Machine-learning estimates for possibly hypothetical materials (not first-principles results):

Calculations on W2Si3P6Se (P3m1) with ML-HSE06 yield an estimated least direct gap of 1.56 eV. Calculations on InBi on top of SiGe(110) with ML-r2SCAN with HSE06 band edges (remark: this method failed a lab check) yield a hole barrier of 0.18 eV. Calculations on CaTaAsP3Rh4 (#1) with ML-r2SCAN yield a unscreened plasma energy of free electrons of 2.24 eV. Calculations on Ba2Rh2Ge2P (#6) with ML-r2SCAN yield an elastic constant (C11) of 112 GPa. With ML-r2SCAN+U, we obtain for magnesium barium oxide (Mg2Ba3O8) (#12) a mean phonon frequency of 297 cm-1. Calculations on an O_F center in ordered Ba0.25Sr0.75F2 (#221) (in the growth regime where the defect forms most readily) with ML-r2SCAN with HSE06 band edges (remark: further charges may be stable) yield a formation energy with Fermi level at valence band top (charge +1) of -0.36 eV. Calculations on CaIn2Cl4 (C2/m) with ML-r2SCAN+SOC yield a r2SCAN gap with the coupling of 2.96 eV. With ML-r2SCAN+rVV10, we obtain for the In-Bi compound InBi3 (#21) a daylight through a 10 nm film of 15.9 %. With ML-r2SCAN, we obtain for Y8AuSe4S3 (#166) an interband ε2 (1.25 eV) of 18.0. With ML-r2SCAN, we obtain for the Hf-Sc-V-Ga compound HfScV4Ga6 (#156) a mean field temperature of 1214 K. With ML-r2SCAN+U, we obtain for Hf2Ag2Pt2S9O3 (#1) (T = 300 K) a four phonon percent of heat carrying phonons scattering of 19.2. Calculations on rubidium lead fluoride (RbPbF3) (#140) (T = 300 K) with ML-r2SCAN yield a frequency below which heat is carried (90%) of 203 cm-1.